Crystal  Theory  Remark  Effective gate work function φ_m,eff [eV]
Pt₃Lu deposited on a-ZrO₂  ML-r2SCAN  a learned potential made the glass; this method failed a lab check  4.5